ML-DFT-r2SCAN gives strontium nickel tin sulfide (SrNiSnS₃) (#14) a hole mass of 1.93 m_e. ML-DFT-r2SCAN predicts that CsCu₂N₂O₈ (#190) has a hole mass of 9.0 m_e. ML-DFT-r2SCAN predicts that sodium cobalt sulfide (Na₂Co₃S₄) (#69) has a hole mass of 3.6 m_e. ML-DFT-r2SCAN predicts that cesium uranium titanium oxide (Cs₂U₃TiO₁₂) (#166) has a hole mass of 2.50 m_e. ML-DFT-r2SCAN predicts that potassium actinium chromium oxide (KAcCr₂O₈) (#164) has a hole mass of 4.1 m_e. ML-DFT-r2SCAN predicts that gallium neptunium oxide (GaNpO₃) (#221) has a hole mass of 5.0 m_e. ML-r2SCAN+rVV10 predicts that zirconium tin oxide (Zr₂SnO₆) (#60) has a hole mass of 4.1 m_e. ML-DFT-r2SCAN gives MgO₁₀SiSn₂Te (#6) a hole mass of 2.93 m_e. ML-DFT-r2SCAN gives calcium zinc tin nitride (CaZnSnN₂) (#166) a hole mass of 0.63 m_e. ML-DFT-r2SCAN predicts that Y3(BO3)S3 (P-1) has a hole mass of 0.98 m_e. ML-HSE06 with spin-orbit coupling where it matters, averaged at 300 K, over all directions gives Na2P3 (Fmmm) a mean hole mass in HSE06 of 0.54 mₑ. ML-DFT-r2SCAN predicts that CaGe₂O₆S₆Sr₇ (#99) has a hole mass of 1.42 m_e. ML-DFT-r2SCAN gives Ge₅S₄Se (#160) a hole mass of 0.47 m_e. ML-r2SCAN+rVV10 predicts that C3H9Br2N (P21/c) has a hole mass of 5.8 m_e. ML-r2SCAN+U gives Fe4Sb2O9 (P321) a hole mass of 2.55 m_e. ML-DFT-r2SCAN gives bismuth scandium vanadium oxide (BiScV₂O₈) (#4) a hole mass of 3.13 m_e.